Estimates, from a fitted model

# ML-estimated bulk modulus [GPa]; ML-estimated Debye temperature [K]; ML-estimated shear modulus [GPa]
YbPt2Ga2 140 193 33.3
Ba3Cr2(SiO4)3 110 456 54
BaCe0.57Y0.43O2.925 110 377 55
CrGa2AgO5 160 424 61
lutetium monoxide (LuO) 170 349 94
SrYClO2 80 363 41.3
SmTm2HO4 130 369 69
Fe1.2Ga0.8O3 190 584 76
CdBi2 38 114 12.3
ZnSiSb2 59 280 33.2
Al2Sn2O7 220 618 106
V2Pd 190 374 66
Li2GeCu (F-43m, no. 216) 64 371 38.2
BaSi0.06Ge0.94 34 194 19.6
Sr10Ca3S13 57 338 36.1
Al4Nb2O9 200 710 110
CeAlBr6 17 147 8.1
BiSeCl 30 149 12.7
Cs4BaW2Br14 13 119 6.7
SmAgO2 110 258 29.6
NiHfF6 27 323 31.2
ErLuGa3 80 275 48.0
Bi6W2O15 (Pnma, no. 62) 70 274 43.4
Pb1.9Al1.1O4 54 260 29.0